Ba9SrCa2 in P4/mmm | ML-r2SCAN | estimated band gap: 0.0 eV
film of nickel(001) on zinc metatitanate (10−14) (ilmenite type) | ML-r²SCAN+rVV10 with HSE06 band edges | electron barrier: 1.5 eV
Ba2Ca2CdHgTe6 in Cmcm, No. 63 | ML-HSE06 | electronic permittivity: 6.9
cobalt disilicide (110)/indium antimonide (111)A interface | ML-r²SCAN+rVV10 with HSE06 band edges (remark: this method failed a lab check) | electron barrier: 0.0 eV
film of lead(111) on indium tantalate (010) (wolframite type) | ML-r²SCAN+rVV10 (remark: this method failed a lab check) | work of separation: 0.7 J/m²
Nb3Ga2 on SiGe(110) | ML-r2SCAN | interface energy: 0.9 J/m²
Li4HfNb2V2S10 in P21 | ML-r2SCAN | electronic permittivity: 11
film of tungsten(110) on Sn-terminated strontium stannate (010) (orthorhombic perovskite type) | ML-r²SCAN+rVV10 (remark: this method failed a lab check) | work of separation: 3.1 J/m²
Hf3ZrSc2Ge3 in I4/mmm | ML-r2SCAN | plasma frequency: 3.0 eV
AuCu5 in P6/mmm, No. 191, (10-10) slab | an ML model of the study of adsorption in HSE06+D4 (starting from r²SCAN's structures) | adsorption energy of F by HSE06+D4: -0.4 eV
C4HfIn4 in P-3m1, No. 164, (0001) slab | ML-r2SCAN | surface energy: 0.3 J/m2
InAlAs (In fraction 0.4375)/aluminum arsenide heterostructure, coherently strained to (001)-oriented InAs0.1875P0.8125 | ML-HSE06 + spin-orbit coupling (remark: this method failed a lab check) | hole barrier from the first layer into the second: 0.1 eV
lithium selenoindate in I-42d, No. 122 | ML-r²SCAN and r²SCAN+rVV10 | static dielectric constant: 8
Sb2Te2S in R-3m, N on Te's site | ML-HSE06 (remark: further charges may be stable) | transition level above valence band (0/-1): 0.0 eV
AlBe2CuS4 in I-4, No. 82, migration of the Cu interstitial, ion charge: 2, path: the easiest | ML-r²SCAN on a learned potential's paths | migration barrier: 0.2 eV
Nb3Pb on gallium phosphide (110) | ML-r2SCAN | interface energy: 0.4 J/m²